Crystal; Symmetry; Method; Remark; Result
La6Ga2Zn; Immm; ML-r2SCAN meta-GGA; -; formation enthalpy -0.36 eV per atom
non-crystalline tellurium germanium oxide (Te0.88Ge0.12O2); -; ML-r2SCAN meta-GGA; a learned potential made the glass; static dielectric constant 20.9